Estimates, from a fitted model

# ML-estimated Debye temperature [K]; ML-estimated atomic volume Ω [Å^3]
Sc3LaS6 364, 21.3
Li0.3TaS1.88Te0.12 249, 18.95
Ca6KTe3 227, 34.4
Co0.11Cd1.89CrGa (F-43m, No. 216) 250, 17.70
Sr0.5Sm0.5 152, 43.5
SrCo4As12 374, 17.39
AlErMg 343, 22.8
ZnTi0.9Hf0.1Ni2Sb2 328, 17.49